Machine-learning estimates for real and hypothetical materials.

Formula; Symmetry; System; Method; Remark; Result
Rh15Si16AsP32; #81; -; ML-DFT-HSE06; -; predicted band gap 0.37 eV
Zn gate electrode on HfO2; -; -; ML-DFT-r2SCAN; "a learned potential made the glass; this method failed a lab check"; effective work function 3.85 eV
Si15.7Zr12.4Hf8.4O44.4N19 glass; -; -; ML-r²SCAN+rVV10; a learned potential made the glass; formation energy -2.73 eV/atom
Ca3RhBi3; #71; -; ML-r²SCAN+rVV10; -; shear modulus 19.6 GPa
Hf5Sc2VCu; I-43d; -; ML-DFT-r2SCAN; -; shear modulus 42.0 GPa
Os(0001) on top of scheelite-type LiYF4(112); -; -; ML-r²SCAN+rVV10 with HSE06 band edges; -; electron barrier 4.47 eV
Y5Tl3(011); #69; -; ML-RPBE; -; adsorption energy of H by RPBE -0.91 eV
Rh3In5S12; #12; neutral Rh vacancy, Rh-rich; ML-DFT-r2SCAN; -; formation energy 3.43 eV
BeSiP2; #21; temperature: 300; ML-DFT-r2SCAN; -; mean lattice thermal conductivity with one isotope of each element at 300 K by the Boltzmann equation in r2SCAN 123 W/(m K)
amorphous Si37Al31Y17Sr15 oxide; -; -; an ML model of a learned potential; -; density 3.33 g/cm³
PbHf0.5Zr0.5O3–LaScO3 heterointerface, pseudomorphic on Ba0.5Sr0.5ZrO3(001); -; -; an ML model of a dielectric-dependent hybrid+SOC; this method failed a lab check; electron barrier from the first layer into the second 1.87 eV
Ir3Cu on amorphous SiO2; -; -; ML-DFT-r2SCAN; "a learned potential made the glass; this method failed a lab check"; effective work function 4.58 eV
Ge12Ti12O47Te; #1; -; ML-DFT-r2SCAN; -; predicted band gap 1.61 eV
YNi2Zn3; #191; -; ML-DFT-r2SCAN; -; formation energy -0.38 eV/atom
CuAl2 on GaN(10-10); -; -; ML-r²SCAN with HSE06 band edges; this method failed a lab check; electron barrier 0.79 eV
GeAsSbTeSe glass (atomic ratio Ge:As:Sb:Te:Se = 7:29:24:11:29); -; -; ML-r²SCAN+D3; a learned potential made the glass; predicted gap without tail states 1.25 eV
trigonal MgBr2(0001)/rutile CoF2(100) heterojunction; -; -; ML-r²SCAN+rVV10 with HSE06 band edges; -; valence offset (film less substrate) 0.14 eV
Er3Zr3RuPd2; #189; -; ML-DFT-r2SCAN; -; shear modulus 21.8 GPa
BaHo63In; #115; -; ML-DFT-r2SCAN; -; formation energy 0.02 eV/atom
C5H7N2O3PZn; #14; -; ML-r²SCAN+rVV10; -; predicted band gap 3.72 eV
FeNi2O4; #15; -; ML-DFT-r2SCAN; -; mean linear thermal expansion at 300 K 7.4 ppm/K
NiGeF6; R-3; (11-26) surface; ML-r²SCAN+U; -; surface energy 0.70 J/m2
Pt2AuSb(210); #225; -; ML-RPBE; -; work function 4.65 eV
Ca2CdS3; #164; -; ML-r²SCAN+rVV10; -; predicted band gap 2.81 eV
AuMo2AsTe2; P21; (001) surface; ML-r²SCAN+rVV10; -; ionization energy 4.81 eV
LiPN2; I-42d; -; ML-DFT-r2SCAN; -; bulk modulus 149 GPa
BaAc2GeTe2; #59; -; ML-r²SCAN+rVV10; -; formation energy -1.63 eV/atom
SrZn4PoS2O14; #164; -; ML-DFT-r2SCAN; without LO-TO splitting; highest zone-center phonon frequency 1096 cm-1
Fm-3m Au(100) on R-3m CaCN2(01-12); -; -; ML-r²SCAN+rVV10 with HSE06 band edges; this method failed a lab check; electron barrier 3.30 eV
Li2Sr2Sn2Te5; #164; F interstitial defect; an ML model of the study of a defect (r²SCAN+rVV10, against HSE06's band edges); further charges may be stable; defect's formation energy in mid-gap, under the growth that favours it 0.82 eV
Si23.3Al9.7Ca2.9O64.1 glass; -; -; ML-r²SCAN with HSE06's shift; "a learned potential made the glass; this method failed a lab check"; predicted Tauc gap 6.79 eV
Ir2ScGa; #99; -; ML-DFT-r2SCAN; -; plasma frequency 2.63 eV